Machine-learning estimates (not first-principles results).

We ran ML-r2SCAN on a (210)-oriented surface of CuBa2S3 (Pnma) and found that its surface energy is 0.42 J/m2.
We ran ML-r2SCAN+U on Mn4Y8Ra5O21 (I4/m) (remark: without LO-TO splitting) and found that its top optical phonon is 593 cm-1.
When largely disordered Ir3La on amorphous HfO2 is calculated with ML-r2SCAN (remark: a learned potential made the glass), the unrelaxed work of separation is 3.26 J/m².
When a (001)-oriented surface of Sc8La8SbAsSe12S8Br2 (P1) is calculated with ML-r2SCAN, the surface energy is 0.53 J/m2.
We ran an ML model of a dielectric-dependent hybrid+SOC on the interface of SrSnO3 with Pb0.5Ba0.5SnO3 on a (001) Ba0.5Ca0.5Zr0.75Ti0.25O3 substrate (remark: this method failed a lab check) and found that its electron barrier from the first layer into the second is -0.56 eV.
We ran ML-G0W0 with spin-orbit coupling on Ca12Sr2BaTe15 (I4/mmm) and found that its predicted band gap is 2.75 eV.
When BL GaGeTe3 is calculated with ML-r2SCAN+rVV10 (remark: this method failed a lab check), the work of separation is 0.274 J/m².
When Cr incorporated on the Be sublattice (Cr_{Be}) in Zn2BeP2 (I-42d) is calculated with ML-HSE06 (remark: further charges may be stable), the transition level above valence band (0/-1) is 0.93 eV.
When Sn (100)/BiOCl (001) is calculated with ML-r2SCAN+rVV10 (remark: this method failed a lab check), the work of separation is 0.30 J/m².
We ran ML-r2SCAN+rVV10 on BaC6O2N6H8 (C2/m) and found that its mean electron mass is 2.50 m_e.
We ran ML-QSGW on Ga2SiTe (I-42d) and found that its predicted band gap is 1.75 eV.
We ran ML-r2SCAN with HSE06's shift on amorphous Ge45As5Se50 (remark: a learned potential made the glass; this method failed a lab check) and found that its predicted Tauc gap is 0.95 eV.
We ran ML-r2SCAN+rVV10 on TaSi glass (atomic ratio Ta:Si = 79:21, ρ = 2.632 g/cm³) (remark: a learned potential made the glass) and found that its Young's modulus is 215 GPa.
When a (10-1)-oriented surface of V3Zn2O8 (C2/m) is calculated with ML-r2SCAN+U, the surface energy is 0.77 J/m2.
When a (10-1)-oriented surface of Al2Cu4La3 (C2/m) is calculated with ML-r2SCAN, the surface energy is 1.05 J/m2.
We ran ML-r2SCAN on a (11-1)-oriented surface of AuS2 (P2/c) and found that its surface energy is 0.17 J/m2.
We ran ML-r2SCAN on Ac2(CN2)S2 (C2/m) (remark: without LO-TO splitting) and found that its top optical phonon is 1988 cm-1.
When Sr2InSbO6 (P21/c) is calculated with ML-r2SCAN (remark: without LO-TO splitting), the top optical phonon is 744 cm-1.
We ran ML-r2SCAN with HSE06 band edges on Hg incorporated on the O sublattice (Hg_{O}) in Sc4Ba3O9 (R-3m) (remark: further charges may be stable) and found that its transition level above valence band (+1/0) is 3.15 eV.
We ran ML-r2SCAN on LaCu6Si2 (P4/mmm) and found that its shear modulus is 56 GPa.
When a F vacancy defect (v_{F}) in AuS2O6F2 (P-1) is calculated with ML-DD-RSH-CAM (remark: further charges may be stable), the transition level above valence band (+1/0) is 2.30 eV.
When ordered Mg0.25Cd0.75P4 (Cmce) (temperature: 300) is calculated with ML-r2SCAN+rVV10, the mean lattice thermal conductivity with one isotope of each element at 300 K by the Boltzmann equation in r2SCAN is 1.43 W/(m K).
We ran an ML model of the study of adsorption in HSE06 (starting from r2SCAN+rVV10's structures) on a (001)-oriented surface of Rh5CoTa6 (Immm) and found that its adsorption energy of S by HSE06 is -3.09 eV.
We ran ML-r2SCAN on AlPt3Ca2 (P1) and found that its predicted band gap is 0.00 eV.